Estimates for ideal, clean interfaces

formula	method	remark	work of separation [J m⁻²]
SrF2(110) (Fm-3m) deposited on Mg2Sn(111) (Fm-3m)	surrogate r²SCAN+rVV10	-	0.86
Pd(100) (Fm-3m) deposited on GaP(100) (F-43m)	surrogate r²SCAN+rVV10	this method failed a lab check: work of separation	3.69
CuAu(101) on VC(110) (rock salt structure)	surrogate r²SCAN+rVV10	this method has passed no lab check, and failed one on pairs that react	3.14
I-42m V3S(100) on F-43m AgI(100)	surrogate r²SCAN+rVV10	this method failed a lab check: work of separation	1.43
V3Si(100) (Pm-3n) deposited on CdTe(100) (F-43m)	surrogate r²SCAN+rVV10	this method failed a lab check: work of separation	1.99
BP(111)B (F-43m) deposited on BaPdS2(110) (Cmcm)	surrogate r²SCAN+rVV10	-	0.66
Ta(110) (Im-3m) deposited on SiTe2(0001) (P-3m1)	surrogate r²SCAN+rVV10	-	2.96
FeNi3(111) (Pm-3m) deposited on CsBr(100) (Pm-3m)	surrogate r²SCAN+rVV10	this method failed a lab check: work of separation	0.57
Fd-3m YPt2(110) on Cmcm ZrGe2(010)	surrogate r²SCAN+rVV10	-	3.18
P42/ncm AuBr(001) on Pn-3m Ag2O(100)	surrogate r²SCAN+rVV10	-	0.62
PtGe2(010) (Pnnm) deposited on Sr3Sn2O7(100) (Cmcm)	surrogate r²SCAN+rVV10	this method failed a lab check: work of separation	0.85
Zr3AlN(021) (Cmcm) deposited on Sr2NI(10-14) (R-3m)	surrogate r²SCAN+rVV10	this method failed a lab check: work of separation	1.14
V3Ge(111) (Pm-3n) deposited on AgScSe2(10-10) (P-3m1)	surrogate r²SCAN+rVV10	this method failed a lab check: work of separation	2.46
Immm LiC(112) on C2/m Sb2AsS2(20-1)	surrogate r²SCAN+rVV10	-	0.45
YbIn(111) (Pm-3m) deposited on SrSn(010) (Cmcm)	surrogate r²SCAN+rVV10	-	1.18
ZnSe(110) (F-43m) deposited on InSb(110) (F-43m)	surrogate r²SCAN+rVV10	-	0.28
RuTe2(100) (Pa-3) deposited on AgLaOS(001) (P4/nmm)	surrogate r²SCAN+rVV10	-	0.96
Co2FeAl(111) (Fm-3m) deposited on TaAs2(20-1) (C2/m)	surrogate r²SCAN+rVV10	-	2.97
P63/mmc Re(0001) on P63/mmc MnSb(10-10)	surrogate r²SCAN+rVV10	-	2.66
MgGeP2(110) (I-42d) deposited on Cu2SiSe3(010) (Cc)	surrogate r²SCAN+rVV10	-	1.62
BaSiN2(010) (Cmce) deposited on SrCeN2(10-14) (R-3m)	surrogate r²SCAN+rVV10	-	0.65
HfRu(110) (Pm-3m) deposited on RbLaO2(10-14) (R-3m)	surrogate r²SCAN+rVV10	this method failed a lab check: work of separation	0.98
Al(001)/Ta3N5(011) interface	surrogate r²SCAN+rVV10	this method failed its lab check	1.39
BaPdS2(110) (Cmcm) deposited on AlO2H(100) (Pnma)	surrogate r²SCAN+rVV10	-	0.44
Ru7B3(10-10) (P6_3mc) deposited on ScRh3(100) (Pm-3m)	surrogate r²SCAN+rVV10	-	4.46
BaMoO3(110) (Pm-3m) deposited on HoHg(100) (Pm-3m)	surrogate r²SCAN+rVV10	-	2.85
Ni3Se2(10-11) (R32) deposited on YIr2(100) (Fd-3m)	surrogate r²SCAN+rVV10	-	2.26
P-6m2 WN(0001) on P6/mmm NbAu2(10-11)	surrogate r²SCAN+rVV10	-	4.68
Mo3Si(100) (Pm-3n) deposited on Pt2Si(101) (I4/mmm)	surrogate r²SCAN+rVV10	-	3.79
Pnma NiGe(101) on I4/mmm WSi2(101)	surrogate r²SCAN+rVV10	-	3.13
Au(111) (Fm-3m) deposited on Ti3AlN(110) (Pm-3m)	surrogate r²SCAN+rVV10	-	4.14
LiPb(11-20) (R-3m) deposited on NbGe2(10-10) (P6_222)	surrogate r²SCAN+rVV10	-	1.58